Estimated by a model fitted to DFT

ML-estimated HSE predicts that N_i diffusion in 3C-silicon carbide in F-43m (q = -1) has a migration barrier of 2.45 eV. ML-predicted r²SCAN gives the sulfur–vacancy pair moving on the copper sublattice in fcc copper in Fm-3m a migration barrier of 0.83 eV. ML-estimated r²SCAN gives B_i diffusion in rutile germanium dioxide in P42/mnm (q = +1) a migration barrier of 1.3 eV. ML-HSE gives the nickel–vacancy pair moving on the gallium sublattice in wurtzite gallium nitride in P63mc (q = -2) a migration barrier of 2.34 eV. surrogate r²SCAN gives C migration by the vacancy mechanism in AlAs in F-43m (zinc-blende, on As's site, paired with a vacancy of As, charge -2) a migration barrier of 2.61 eV. ML-estimated HSE predicts that Te_i diffusion in ordered crystalline IGZO in P2/m (q = 0) has a migration barrier of 0.67 eV. surrogate r²SCAN predicts that the potassium–vacancy pair moving on the calcium sublattice in fluorite-type calcium fluoride in Fm-3m (q = -3) has a migration barrier of 2.39 eV. ML-r²SCAN predicts that C_i diffusion in zincblende zinc selenide in F-43m (q = 0) has a migration barrier of 1.03 eV. ML-predicted HSE gives Co_i diffusion in tetragonal zirconia in P42/nmc (q = 0) a migration barrier of 1.42 eV. surrogate r²SCAN predicts that Zr_i diffusion in zincblende boron arsenide in F-43m (q = 0) has a migration barrier of 2.67 eV. surrogate HSE predicts that Pt_i diffusion in β-silicon nitride in P63/m (q = +1) has a migration barrier of 0.52 eV. estimated HSE predicts that the carbon–vacancy pair moving on the oxygen sublattice in zircon-type ZrSiO4 in I41/amd (q = +2) has a migration barrier of 2.11 eV.